Crystal; Theory; Result
YNiBi(110)/SrNb2O6(010) heterojunction; ML-r²SCAN+rVV10 with HSE06 band edges; valence band offset E_v(YNiBi) − E_v(SrNb2O6) 4.31 eV
Pm-3m SrTiO3(110) on Fd-3m Si(111); ML-r²SCAN+rVV10 with HSE06 band edges; valence band offset E_v(SrTiO3) − E_v(Si) -2.80 eV
Ga2AsP(112) [zincblende (110)]/CaNb2O6(100) heterojunction; ML-r²SCAN+rVV10 with HSE06 band edges; valence band offset E_v(Ga2AsP) − E_v(CaNb2O6) 2.04 eV
AlSb(110)/PbSe(100) heterojunction; ML-r²SCAN+rVV10 with HSE06 band edges; valence band offset E_v(AlSb) − E_v(PbSe) 0.31 eV
SnO2(100)/Sr2NBr(0001) heterojunction, fit 2; ML-r²SCAN+rVV10 with HSE06 band edges; valence band offset E_v(SnO2) − E_v(Sr2NBr) -2.53 eV
ScNiSb(110)/HfSe3(101) heterojunction; ML-r²SCAN+rVV10 with HSE06 band edges; valence band offset E_v(ScNiSb) − E_v(HfSe3) 0.32 eV
SrHBr(001)/La2O2S(01-11) heterojunction; ML-r²SCAN+rVV10 with HSE06 band edges; valence band offset E_v(SrHBr) − E_v(La2O2S) -0.78 eV
P-4m2 InGaAs2(112) [zincblende (110)] on R-3c In5Cl9(01-12); ML-r²SCAN+rVV10 with HSE06 band edges; valence band offset E_v(InGaAs2) − E_v(In5Cl9) 2.45 eV
Si3Ge(112) [diamond structure (110)]/Ba3Nb2O8(01-12) heterojunction; ML-r²SCAN+rVV10 with HSE06 band edges; valence band offset E_v(Si3Ge) − E_v(Ba3Nb2O8) 3.98 eV
HfSe2(0001)/GeS(100) heterojunction; ML-r²SCAN+rVV10 with HSE06 band edges; valence band offset E_v(HfSe2) − E_v(GeS) -0.54 eV
cubic LaAlO3(110)/BaSnO3(110) heterojunction; ML-r²SCAN+rVV10 with HSE06 band edges; valence band offset E_v(LaAlO3) − E_v(BaSnO3) 0.40 eV
NaBiO3(0001)/GaAs(110) heterojunction; ML-r²SCAN+rVV10 with HSE06 band edges; valence band offset E_v(NaBiO3) − E_v(GaAs) -2.14 eV